Machine-learning estimates, not calculations

[surrogate HSE06] cuprite (Cu2O), Al substituting for Cu directly beside interstitial N (remark: shallow levels aren't counted): +1/0 ionization level above the VBM = 1.43 eV
[surrogate HSE06] c-In2O3, Be_In substitutional defect and a single Mg atom replacing In on neighbouring sites (remark: shallow levels aren't counted): 0/-1 level relative to the VBM = 1.49 eV
[ML-predicted HSE06] wurtzite GaN (space group P63mc), lithium in place of one gallium atom paired with molybdenum at a gallium site: binding energy (positive if they attract) (Li_Ga(-2) + Mo_Ga(+1) → Li_Ga–Mo_Ga(-1)) = 1.21 eV
[estimated HSE06] wurtzite AlN, As_Al substitutional defect adjacent to Y occupying one Al site (remark: shallow levels aren't counted): 0/-2 ionization level above the VBM = 4.86 eV